All results below come from a machine-learned surrogate that estimates what the named method would give; none is a calculation or measurement. Some random noise has been added.

For reference, the estimated HSE06 pair binding energy (neutral charge states, negative if unbound) for the nearest-neighbour pair of interstitial Ru and Sb occupying one O site in α-Al2O3 is 4.3 eV.
With exchange and correlation described by estimated r2SCAN+rVV10, the relaxed separation energy per unit area for Mg(0001) deposited over 6.3e14 atoms/cm² of C on β-YF3-type YF3(010) (remark: this method failed a lab check: a work of adhesion's change between two substrates) is 0.3 J/m².
For TiN(001) in contact with TiO2(100) (rutile structure) across an interface containing an amount of Mn equivalent to 1/3 ML (remark: this method failed a lab check: a work of adhesion's change between two substrates), the work of separation (relaxed separated slabs minus the joined interface, per unit area, with the impurity on its preferred side) at the estimated r2SCAN+rVV10 level of theory is 1.6 J/m2.
For the relaxed work of separation for a layer of Pb(001) on a substrate of Ti-ended Ti2AlC(0001) (211 MAX structure) with 3.1 atoms/nm² of B sandwiched between them (remark: not checked against measurements), the estimated r2SCAN value is 2.1 J/m2.
We report the estimated HSE06 binding energy (energy released when two neutral defects form a neutral pair) for the Au_Si substitutional defect paired with Ni occupying one Ge site at nearest-neighbour distance in SiGe as 0.3 eV.
What does estimated HSE06 give for the pair binding energy (energy of the isolated neutral defects minus that of the neutral pair) of a defect pair in hexagonal La2O3 with Cl substituting for O next to substitutional Ni on the La site? 1.5 eV.
If you need the pair stabilization energy (energy saved by combining two neutral defects into a neutral complex) for the Al_i defect and an interstitial Mn atom on neighbouring sites in bixbyite Sc2O3, estimated HSE06 gives 0.0 eV.
We consider one Mo atom in an interstitial position attached to a vacancy decorated with two Te on adjacent substitutional sites in germanium, for which the estimated HSE06 trapping energy (energy released when the neutral cluster binds one more neutral interstitial) is about 1.9 eV.
